Within ML-DFT-r2SCAN, Co3MnSe4 in P-4m2 is found to have an electronic permittivity of 8.7. Within ML-DFT-r2SCAN, Pb4ZnMgTi4O14 in P-4 is found to have an electronic permittivity of 5.24. Within ML-DFT-HSE06, Pr<sub>2</sub>PbO<sub>5</sub> in Pnma is found to have an electronic permittivity of 4.35. MoW<sub>3</sub>O<sub>4</sub>F<sub>16</sub> in P-1 was studied in ML-r2SCAN and r2SCAN+rVV10, where its electronic permittivity equals 2.48. Sn<sub>2</sub>Ba<sub>2</sub>O<sub>7</sub> in I-4 was studied in ML-DFT-HSE06, where its electronic permittivity equals 3.43. Within ML-DFT-r2SCAN, Li<sub>4</sub>P<sub>2</sub>Se<sub>7</sub> in P-1 is found to have an electronic permittivity by r2SCAN of 4.95. Ca<sub>2</sub>MgBi<sub>2</sub> in Cmc2<sub>1</sub> was studied in ML-DFT-HSE06, where its electronic permittivity equals 10.8. BaAl<sub>4</sub>As<sub>2</sub>O<sub>12</sub> in I4/m was studied in ML-DFT-HSE06, where its electronic permittivity equals 3.22. PbSn<sub>7</sub>O<sub>16</sub> in P2 was studied in ML-DFT-r2SCAN, where its electronic permittivity by r2SCAN equals 4.45. Within ML-r2SCAN and HSE06, Cs2AgGa3F12 in R-3m is found to have an electronic permittivity of 2.16. MgBeO<sub>2</sub> in Cmc2<sub>1</sub> was studied in ML-DFT-r2SCAN, where its electronic permittivity by r2SCAN equals 2.87. LaLuO<sub>3</sub> in R-3c was studied in ML-DFT-r2SCAN, where its electronic permittivity by r2SCAN equals 4.39. Within ML-DFT-r2SCAN, Zn3Fe23Ir2O32 in P-1 is found to have an electronic permittivity by r2SCAN of 6.72. Within ML-DFT-HSE06, Pd(HSeO<sub>3</sub>)<sub>2</sub> in P2<sub>1</sub> is found to have an electronic permittivity of 3.28. Within ML-DFT-r2SCAN, Zn<sub>3</sub>TeS<sub>2</sub> in Cc is found to have an electronic permittivity of 6.34. Be1 O7 P2 V1 in P-1, no. 2 was studied in ML-r2SCAN+U and HSE06, where its electronic permittivity equals 2.77. SrMg8HgTe5Se5 in P-1 was studied in ML-r2SCAN and r2SCAN+rVV10, where its electronic permittivity equals 5.51. Within ML-DFT-HSE06, Ba<sub>5</sub>ZrTi<sub>4</sub>O<sub>15</sub> in Cmm2 is found to have an electronic permittivity of 4.81. BiAsO4 in P21/m was studied in ML-DFT-HSE06, where its electronic permittivity equals 3.96. Within ML-r2SCAN and r2SCAN+rVV10, PtSiS4 in C2/m is found to have an electronic permittivity of 9.0. TlNdP<sub>4</sub>O<sub>12</sub> in P2<sub>1</sub>/c was studied in ML-DFT-r2SCAN, where its electronic permittivity equals 2.83. Within ML-r2SCAN and HSE06, C<sub>13</sub>H<sub>14</sub>O<sub>2</sub> in P2<sub>1</sub> is found to have an electronic permittivity of 2.76. Within ML-DFT-r2SCAN, RaGdScZrO<sub>6</sub> in Pc is found to have an electronic permittivity of 4.54. Within ML-DFT-r2SCAN, K<sub>2</sub>Zn<sub>3</sub>O<sub>4</sub> in C2/c is found to have an electronic permittivity of 3.50.